Estimates, from a fitted model

Columns: ML-estimated band gap [eV]; ML-estimated Debye temperature Θ_D [K]; ML-estimated melting point [K]; ML-estimated thermal conductivity k [W/m·K]; ML-estimated modulus of elasticity [gigapascals]
CeTeF is 1.66 249 1852 2.12 90
NiSr₂SO₆ is 4.07 406 1650 2.59 110
Cd₃Ge₃As₄ is 0.60 227 840 1.58 65
Cu₂Ag₂GeSe₄ is 1.07 198 985 0.392 49
BaAl2Se4 is 4.19 226 1494 1.41 46
Na5(AsO4)Se is 3.23 338 1039 1.48 50
ZnCsCl₃ is 6.40 152 635 0.61 18
AgLaGeS₄ is 2.85 248 1261 0.81 57
Ag₉Ga₂PS₁₀ is 2.00 192 1064 0.333 39
CaH₂SeO₅ is 5.11 399 916 1.91 67
InLiRb₂Br₆ is 3.60 150 772 0.52 22
ZnSr₂SO₆ is 5.57 410 1488 2.12 110
K₀.₉₈Rb₀.₀₂Al₅S₈ is 3.67 311 1348 2.08 46
Nd2HfAl2CdS9 is 2.32 289 1470 0.78 78
Ga₀.₉B₀.₁N is 3.51 648 1989 18.2 290
Dy₂SiS₅ is 2.65 303 1616 1.54 90
Cs2ZnS2 is 4.03 163 1095 0.82 25
Ca₀.₇Ni₀.₃Br₂ is 3.21 167 988 1.45 26
Mn₀.₅₆Ca₀.₄₄SiN₂ is 3.24 664 1831 8.5 220
Li₃.₅Al₁.₅TeO₆ is 4.66 470 1239 2.00 90
Fe0.4Zn0.6Br2 is 3.75 150 703 1.36 23
LiZn₀.₈₅Cd₀.₁₅P is 1.96 463 1367 4.75 120
Mn2Ir2O7 is 0.69 445 1647 10.8 220
Sr₁₁Ge₁₀O₃₁ is 3.09 620 1776 6.8 290